Surrogate-model predictions

Zr$_{\mathrm{Al}}$–Cu$_{\mathrm{i}}$ in alpha-alumina was studied in ML-predicted HSE06, where its pairing energy for Zr$_{\mathrm{Al}}^{0}$ + Cu$_{\mathrm{i}}^{+}$ ⇌ (Zr$_{\mathrm{Al}}$–Cu$_{\mathrm{i}}$)$^{+}$ (energy released on pairing) equals 0.65 eV.

Within ML-HSE06, Te$_{\mathrm{Si}}$–H$_{\mathrm{i}}$ in 4H-silicon carbide (space group #186) is found to have a pairing energy for neutral defects (energy released on pairing) of 2.07 eV.

O$_{\mathrm{S}}$–Sr$_{\mathrm{Mo}}$ in 2H-molybdenum disulfide (space group #194) was studied in ML-HSE06, where its pairing energy for neutral defects (energy released on pairing) equals 1.18 eV.

Within surrogate HSE06, C$_{\mathrm{O}}$–Ca$_{\mathrm{Be}}$ in wurtzite beryllium oxide (remark: shallow levels aren't counted) is found to have a (+/2+) CTL above the VBM of 2.84 eV.

Within ML-HSE06, Au$_{\mathrm{Si}}$–Au$_{\mathrm{Si}}$ in diamond cubic silicon (space group #227) (remark: shallow levels aren't counted) is found to have a (0/+) CTL above the VBM of 0.07 eV.

Within ML-estimated HSE06, Ta$_{\mathrm{La}}$–Ti$_{\mathrm{La}}$ in A-type lanthanum oxide is found to have a pairing energy for Ta$_{\mathrm{La}}^{0}$ + Ti$_{\mathrm{La}}^{0}$ ⇌ (Ta$_{\mathrm{La}}$–Ti$_{\mathrm{La}}$)$^{0}$ (energy released on pairing) of 0.48 eV.

Within estimated HSE06, Pt$_{\mathrm{C}}$–C$_{\mathrm{i}}$ in carbon (space group #227) is found to have a pairing energy for Pt$_{\mathrm{C}}^{-}$ + C$_{\mathrm{i}}^{-}$ ⇌ (Pt$_{\mathrm{C}}$–C$_{\mathrm{i}}$)$^{2-}$ (energy released on pairing) of 4.34 eV.

Within ML-estimated HSE06, Co$_{\mathrm{i}}$–N$_{\mathrm{i}}$ in polar orthorhombic hafnium oxide (space group #29) is found to have a pairing energy for Co$_{\mathrm{i}}^{2+}$ + N$_{\mathrm{i}}^{+}$ ⇌ (Co$_{\mathrm{i}}$–N$_{\mathrm{i}}$)$^{3+}$ (energy released on pairing) of 0.04 eV.